Calculated results with some random noise added

According to approximate HSE06, a substitutional P atom adjacent to a substitutional S atom in cubic diamond (C) has an E$_{bind}$ for Fermi energy at mid-gap (isolated defects minus complex) of -1.34 eV.
At the approximate HSE06 level, a Mg atom occupying an In lattice site adjacent to a P-on-In antisite defect in ZB InP shows an acceptor ionization energy (1−/0) of 2.12 eV.
At the approximate HSE06 level, a F atom occupying an O lattice site adjacent to a H interstitial defect in hafnon (HfSiO$_{4}$) shows a (0/2+) defect level above the top of the valence band of 4.12 eV.
At the approximate HSE06 level, a F atom occupying an O lattice site adjacent to an Y atom occupying a Sn lattice site in α-SnO (remark: F_O–Y_Sn(+2) has rearranged away from the named sites; F_O–Y_Sn(0) has rearranged away from the named sites) shows a (0/2+) defect level below the bottom of the conduction band of 0.73 eV.
According to approximate HSE06, a C atom occupying an O lattice site adjacent to a N atom occupying an O lattice site in HfO$_{2}$ (Pca2$_{1}$) (remark: C_O–N_O(+5) may not be converged) has a (3+/5+) defect level above the top of the valence band of 1.86 eV.
At the approximate HSE06 level, Ga on As's site next to interstitial H in zinc-blende GaAs (F-43m) shows an E$_{bind}$ for (Ga$_{As}$–H$_{i}$)$^{0}$ formed from Ga$_{As}^{1-}$ + H$_{i}^{1+}$ (isolated defects minus complex) of 1.42 eV.
According to approximate HSE06, O-vacancy-assisted migration of O-site Cl in corundum Al$_{2}$O$_{3}$ (q = +3) has a migration barrier for 3D diffusion of 2.2 eV.
At the approximate HSE06 level, a F interstitial defect adjacent to a H interstitial defect in diamond-cubic Ge shows an E$_{bind}$ for neutral defects (isolated defects minus complex) of 1.9 eV.
According to approximate HSE06, a Sr atom occupying a Hf lattice site adjacent to a Ti atom occupying a Hf lattice site in ordered Hf$_{0.5}$Zr$_{0.5}$O$_{2}$ (Pc) (an ordered alloy) (remark: the host may rearrange around Sr_Hf–Ti_Hf(0)) has a (2−/0) defect level above the top of the valence band of 1.39 eV.
At the approximate HSE06 level, an Al atom occupying a Si lattice site adjacent to a C atom occupying a N lattice site in sinoite (Si$_{2}$N$_{2}$O) shows an acceptor ionization energy (1−/0) of 0.64 eV.
At the approximate HSE06 level, a Li atom occupying an Al lattice site adjacent to a Mg atom occupying an Al lattice site in wurtzite AlN (P6$_{3}$mc) shows a (1−/0) defect level below the bottom of the conduction band of 4.53 eV.
At the approximate r2SCAN level, interstitial Co (Co$_{i}$) diffusion in β-Ga$_{2}$O$_{3}$ (q = +1, unpaired electrons: 2) shows an energy barrier for migration along [0 1 0] of 0.02 eV.
According to approximate HSE06, a P atom occupying a Te lattice site adjacent to a Te vacancy in zinc-blende CdTe has an E$_{bind}$ for (P$_{Te}$–V$_{Te}$)$^{1+}$ formed from P$_{Te}^{1-}$ + V$_{Te}^{2+}$ (isolated defects minus complex) of 1.03 eV.
At the approximate HSE06 level, a Cd atom occupying a Ga lattice site adjacent to a S atom occupying a N lattice site in wurtzite GaN (P6$_{3}$mc) shows an E$_{bind}$ for (Cd$_{Ga}$–S$_{N}$)$^{0}$ formed from Cd$_{Ga}^{1-}$ + S$_{N}^{1+}$ (isolated defects minus complex) of 0.77 eV.
According to approximate HSE06, interstitial W (W$_{i}$) diffusion in 4H-SiC (q = 0) has a (0 0 1) in-plane migration barrier of 3.63 eV.
At the approximate HSE06 level, a N atom occupying an O lattice site adjacent to a Sr atom occupying a La lattice site in rhombohedral AlLaO$_{3}$ (remark: the host may rearrange around N_O–Sr_La(+1)) shows a (1−/1+) defect level above the top of the valence band of 1.52 eV.
According to approximate HSE06, interstitial Ni (Ni$_{i}$) diffusion in bixbyite Sc$_{2}$O$_{3}$ (q = 0) has a migration barrier for 3D diffusion of 1.07 eV.
At the approximate HSE06 level, Cl on O's site next to interstitial H in monoclinic ZrO2 (P21/c) shows an E$_{bind}$ for (Cl$_{O}$–H$_{i}$)$^{0}$ formed from Cl$_{O}^{1+}$ + H$_{i}^{1-}$ (isolated defects minus complex) of 0.74 eV.
According to approximate HSE06, a substitutional As atom adjacent to a substitutional Te atom in diamond cubic Si has an E$_{bind}$ for (As$_{Si}$–Te$_{Si}$)$^{1+}$ formed from As$_{Si}^{1+}$ + Te$_{Si}^{0}$ (isolated defects minus complex) of 0.75 eV.
According to approximate r2SCAN, interstitial P (P$_{i}$) diffusion in hexagonal BN (q = -1) has a (0 0 1) in-plane migration barrier of 1.07 eV.
At the approximate r2SCAN level, As migration by the interstitial mechanism in InGaZnO4 (P2/m) (ordered crystalline, charge +3) shows an energy barrier for migration along [0 1 0] of 1.86 eV.
At the approximate r2SCAN level, interstitial Ga (Ga$_{i}$) diffusion in zircon-type ZrSiO$_{4}$ (q = +1) shows an energy barrier for migration along [0 0 1] of 0.16 eV.
According to approximate HSE06, a F atom occupying an O lattice site adjacent to a Si atom occupying a La lattice site in hexagonal La$_{2}$O$_{3}$ (P-3m1) has an E$_{bind}$ for (F$_{O}$–Si$_{La}$)$^{0}$ formed from F$_{O}^{1+}$ + Si$_{La}^{1-}$ (isolated defects minus complex) of 0.05 eV.
According to approximate r2SCAN, interstitial B (B$_{i}$) diffusion in zinc-blende ZnSe (q = +3) has a migration barrier for 3D diffusion of 0.69 eV.
At the approximate HSE06 level, an O atom occupying a N lattice site adjacent to an O atom occupying a N lattice site in β-Si$_{3}$N$_{4}$ (remark: the host may rearrange around O_N–O_N(-2); the host may rearrange around O_N(-1)) shows an E$_{bind}$ for (O$_{N}$–O$_{N}$)$^{2-}$ formed from O$_{N}^{1-}$ + O$_{N}^{1-}$ (isolated defects minus complex) of 0.8 eV.
According to approximate HSE06, interstitial N (N$_{i}$) diffusion in rutile TiO$_{2}$ (q = +3) has a migration barrier for 3D diffusion of 1.58 eV.
According to approximate HSE06, a Mg atom occupying an In lattice site adjacent to a Mg atom occupying an In lattice site in bixbyite In$_{2}$O$_{3}$ (Ia-3) has a (2−/0) defect level above the top of the valence band of 1.94 eV.
According to approximate HSE06, an O atom occupying a P lattice site adjacent to a H interstitial defect in zinc-blende GaP has an E$_{bind}$ for neutral defects (isolated defects minus complex) of 2.21 eV.
At the approximate HSE06 level, an Al atom occupying a Ge lattice site adjacent to an Y atom occupying a Ge lattice site in α-quartz GeO$_{2}$ (remark: Al_Ge–Y_Ge can rearrange into a lower defect; Y_Ge can rearrange into a lower defect) shows an E$_{bind}$ for (Al$_{Ge}$–Y$_{Ge}$)$^{1-}$ formed from Al$_{Ge}^{1-}$ + Y$_{Ge}^{0}$ (isolated defects minus complex) of 0.6 eV.
At the approximate HSE06 level, a H interstitial defect adjacent to a H interstitial defect in Cu$_{2}$O (Pn-3m) (remark: the host may rearrange around H_i–H_i(-2)) shows a (2−/0) defect level above the top of the valence band of 2.3 eV.
According to approximate HSE06, a B atom occupying a Si lattice site adjacent to a Ge atom occupying a Si lattice site in quartz (SiO$_{2}$) (P3$_{2}$21) has a (1−/0) defect level below the bottom of the conduction band of 6.48 eV.